Estimates, from a fitted model

ML-estimated melting temperature [kelvin]
PrRb₂Br₅ 913
NiInCrNd 1256
TiLi₈O₆ 1392
PtZn₆O₈ 1630
Cu₂CaF₆ 1215
GdRb₃Br₆ 977
In₃Ba 1049
ZrNdK₄F₁₁ 1113
In₀.₉₇₃Te₀.₉S₀.₁ (space group Fm3̄m) 927
GdBAg₃ 1303
phosphorus trifluoride 184
OsSr₂Br₄Cl₄ 730
Y₂Ge 2163
ErFO 2379
Cs2Pt3Br14 630
ZrCoIn 1499
Na3In2Br9 598
Pt₂Er₃ 1827
HoNdO₃ 2474
BAg3Se3 834
Cs₅PCl₂ (space group Fm3̄m) 812
Ce2Nd 977
molybdenum trisulfide 1001
Cu₂Pd 1323